Surrogate-model predictions

Q: What does ML-HSE give for a C–N defect pair (C$_{\mathrm{O}}$–N$_{\mathrm{O}}$) in wurtzite zinc oxide [No. 186] (remark: shallow levels aren't counted)?
A: The (+1/-1) defect level above the top of the valence band is 1.96 eV.